Estimated by a model fitted to DFT

Diffusion of interstitial H in ordered crystalline InGaZnO4 in P2/m, #10 (q = -1) was studied in ML-predicted r2SCAN, where its migration barrier equals 0.92 eV.
Diffusion of interstitial Hf in tetragonal ZrO2 in P42/nmc, #137 (q = +4) was studied in surrogate r2SCAN, where its migration barrier equals 2.72 eV.
Diffusion of Ru-site W via Ru vacancies in hcp Ru in P63/mmc, #194 was studied in surrogate r2SCAN, where its migration barrier equals 2.43 eV.
Diffusion of interstitial Y in diamond-cubic C in Fd-3m, #227 (q = +3) was studied in surrogate r2SCAN, where its migration barrier equals 2.69 eV.
Diffusion of interstitial W in zinc-blende ZnTe in F-43m, #216 (q = +2) was studied in estimated r2SCAN, where its migration barrier equals 1.12 eV.
Within ML-estimated r2SCAN, diffusion of interstitial F in 3C-SiC in F-43m, #216 (q = +1) is found to have a migration barrier of 2.3 eV.
Within estimated r2SCAN, diffusion of interstitial Si in tetragonal SnO in P4/nmm, #129 (q = +4) is found to have a migration barrier of 1.34 eV.
Within ML-r2SCAN, diffusion of interstitial Ge in zinc-blende ZnSe in F-43m, #216 (q = 0) is found to have a migration barrier of 0.64 eV.
Within ML-predicted HSE06, diffusion of interstitial C in ordered zinc-blende SiGe in F-43m, #216 (q = -2) is found to have a migration barrier of 0.89 eV.
Within ML-predicted r2SCAN, diffusion of W-site Ca via W vacancies in bcc W in Im-3m, #229 is found to have a migration barrier of 2.05 eV.
N migration by the vacancy mechanism in ZnS in F-43m (zinc-blende, on S's site, paired with a vacancy of S, charge +1) was studied in surrogate r2SCAN, where its migration barrier equals 2.05 eV.
Diffusion of interstitial Zr in bulk 2H-WSe2 in P63/mmc, #194 (q = 0) was studied in ML-predicted HSE06, where its migration barrier equals 1.64 eV.
Ru migration by the interstitial mechanism in InP in F-43m (zinc-blende, charge +4) was studied in estimated r2SCAN, where its migration barrier equals 1.89 eV.
Within surrogate r2SCAN, Ga migration by the vacancy mechanism in Si in Fd-3m (diamond-cubic, on Si's site, paired with a vacancy of Si, charge -2) is found to have a migration barrier of 1.15 eV.
S migration by the interstitial mechanism in CdTe in F-43m (zinc-blende, charge +1) was studied in surrogate r2SCAN, where its migration barrier equals 0.52 eV.
Within surrogate r2SCAN, diffusion of interstitial Mg in hexagonal La2O3 in P-3m1, #164 (q = 0) is found to have a migration barrier of 1.03 eV.
Diffusion of Ga-site Ni via Ga vacancies in β-Ga2O3 in C2/m, #12 (q = +4) was studied in ML-estimated r2SCAN, where its migration barrier equals 2.73 eV.
Se migration by the vacancy mechanism in Sc2O3 in Ia-3 (bixbyite, on O's site, paired with a vacancy of O, charge 0) was studied in ML-estimated r2SCAN, where its migration barrier equals 3.21 eV.
B migration by the vacancy mechanism in CoSi2 in Fm-3m (fluorite-type, on Co's site, paired with a vacancy of Co) was studied in ML-estimated r2SCAN, where its migration barrier equals 2.76 eV.
Within ML-estimated r2SCAN, N migration by the interstitial mechanism in HfZrO4 in Pc (ordered ferroelectric, charge +5) is found to have a migration barrier of 1.09 eV.
Diffusion of O-site P via O vacancies in wurtzite BeO in P63mc, #186 (q = +1) was studied in ML-estimated r2SCAN, where its migration barrier equals 2.97 eV.
Ga migration by the interstitial mechanism in Al2O3 in R-3c (corundum, charge -1) was studied in estimated HSE06, where its migration barrier equals 1.64 eV.
Diffusion of interstitial Cd in rhombohedral YOF in R-3m, #166 (q = +2) was studied in ML-HSE06, where its migration barrier equals 1.64 eV.
Within ML-r2SCAN, diffusion of Hf-site Be via Hf vacancies in polar orthorhombic HfO2 in Pca21, #29 (q = -6) is found to have a migration barrier of 1.82 eV.
Diffusion of interstitial Cr in wurtzite ZnO in P63mc, #186 (q = +1) was studied in estimated r2SCAN, where its migration barrier equals 0.63 eV.
Within estimated r2SCAN, diffusion of interstitial Mn in orthorhombic Si2N2O in Cmc21, #36 (q = 0) is found to have a migration barrier of 0.43 eV.
Diffusion of interstitial Ta in zinc-blende GaP in F-43m, #216 (q = +3) was studied in ML-predicted r2SCAN, where its migration barrier equals 1.73 eV.
Within estimated r2SCAN, diffusion of Mo-site Nb via Mo vacancies in bcc Mo in Im-3m, #229 is found to have a migration barrier of 1.51 eV.
Within ML-predicted r2SCAN, diffusion of interstitial Na in rock-salt MgO in Fm-3m, #225 (q = +1) is found to have a migration barrier of 1.18 eV.
Within ML-predicted r2SCAN, diffusion of interstitial H in rutile GeO2 in P42/mnm, #136 (q = -1) is found to have a migration barrier of 0.68 eV.